# A fitted model's guesses (not first-principles results)

When I41/amd Mo2N(001) on P63/mmc Er(10-10), fit 3 is calculated with ML-r²SCAN+rVV10 (remark: this method failed a lab check), the W_sep is 3.29 J m⁻².
We ran ML-r2SCAN on YbMn2 (space group P63/mmc) and found that its predicted bandgap energy is 0.00 eV.
We ran ML-r2SCAN on DyAgS2 (space group Pnma) and found that its average electron effective mass is 0.80 mₑ.
When Ba8Pt (space group P-31m) is calculated with ML-r2SCAN, the predicted bandgap energy is 0.00 eV.